Q: What does ML-r²SCAN give for PdBi2 on top of Si(111), with segregated Mg?
A: The interfacial energy per unit area (γ_int) is 0.34 J m-2.

Q: What does ML-r²SCAN give for Mo3Ge on top of diamond(100)?
A: The interfacial energy per unit area (γ_int) is 4.27 J m-2.

Q: What does ML-r²SCAN give for TiSe on GaSb(001)?
A: The interfacial energy per unit area (γ_int) is 0.74 J m-2.

Task: estimate the ML-r²SCAN result for La3S4 on top of InAs(110).
Answer: interfacial energy per unit area (γ_int) 0.49 J m-2

Task: estimate the ML-r²SCAN result for Er on top of GaSb(100).
Answer: interfacial energy per unit area (γ_int) -2.51 J m-2

Q: What does ML-r²SCAN give for TaIr3 on AlN(0001)?
A: The interfacial energy per unit area (γ_int) is 2.70 J m-2.

Q: What does ML-r²SCAN give for W on top of In2AsP(001)?
A: The interfacial energy per unit area (γ_int) is 1.49 J m-2.

Q: What does ML-r²SCAN give for CoGa3 on GaP(110)?
A: The interfacial energy per unit area (γ_int) is 0.99 J m-2.

Q: What does ML-r²SCAN give for NbPt2 on top of CdSe(000-1)?
A: The interfacial energy per unit area (γ_int) is 1.20 J m-2.

Task: estimate the ML-r²SCAN result for Ru2Si on top of ZnO(000-1).
Answer: interfacial energy per unit area (γ_int) 0.82 J m-2

Q: What does ML-r²SCAN give for LaCu2 on top of CdSe(000-1)?
A: The interfacial energy per unit area (γ_int) is -1.75 J m-2.

Task: estimate the ML-r²SCAN result for ScSn2 on top of Si(111), with segregated Ga.
Answer: interfacial energy per unit area (γ_int) 0.41 J m-2